Machine-learning estimates, not calculations

compound  method  remark  work of separation W_sep [J/m2]
Fd-3m LaPt2(110)/Fm-3m Pt(111) junction  ML-estimated r²SCAN+rVV10  -  3.7
Ti(0001) on CaMoO4(001) (scheelite structure)  ML-estimated r²SCAN+rVV10  this method failed a lab check: a work of adhesion's change between two substrates  3.2
Pm-3m YZn(111)/Im-3m W(111) junction  ML-estimated r²SCAN+rVV10  -  3.6
Pbam Ru5Si3(110)/Fd-3m Si(100) junction  ML-estimated r²SCAN+rVV10  this method failed a lab check: work of separation  4.1